hexagonal indium gallium oxide In3Ga9O17(10-10) (#194), from the bulk band edges
functional: ML-DFT-r2SCAN
ionization energy: 5.85 eV